# ML estimates for possibly hypothetical materials (not simulated directly)

We ran ML-DFT (r2SCAN) on CoGa4 (Im-3m) and found that its bulk elastic modulus is 93 GPa.
When a neutral S vacancy in CsSbS2 (P21/c) (S-rich) is calculated with ML-DFT (r2SCAN), the ΔEf is 1.6 eV.
We ran ML-r2SCAN+U on TiV3O8 (Cc) (T/K = 300) and found that its lattice thermal conductivity without isotope scattering is 6 W m⁻¹ K⁻¹.
We ran ML-DFT (r2SCAN) on a neutral O vacancy in Gd2Ti2O7 (Fd-3m) (O-rich) and found that its ΔEf is 5.6 eV.
When a (100) slab of Y(CH2SeO3)3·H2O (P-1) (from the bulk band edges) is calculated with ML-hybrid DFT (HSE06), the IP is 7.3 eV.
We ran ML-DFT (r2SCAN) on Li10Ca3Y12Ag3Sn3Bi5 (Cmm2) and found that its predicted energy gap is 0.0 eV.
We ran ML-r2SCAN+rVV10 on silver tetrachlorogallate (AgGaCl4) (I-4) and found that its hole mass is 6 mₑ.
When Mn on the Mo site in barium trimolybdate (BaMo3O10) (P21/c) is calculated with ML-r2SCAN with HSE06 band edges (remark: further charges may be stable), the (0/1−) acceptor level above the valence band is 2.5 eV.
We ran ML-r2SCAN+U on a neutral O vacancy in Ba2Zr3Nb4O18 (P21/c) (O-rich) and found that its ΔEf is 5.7 eV.
When MgTe6O13 (P-1) is calculated with ML-hybrid DFT (HSE06), the ion-clamped dielectric constant is 4.4.
We ran ML-DFT (PBEsol) on HfTiAg4Ge2 (P1) and found that its shear modulus μ is 39 GPa.
We ran ML-DFT (r2SCAN) on a (110) slab of CaNiSn3 (I4mm) and found that its workfunction is 4.0 eV.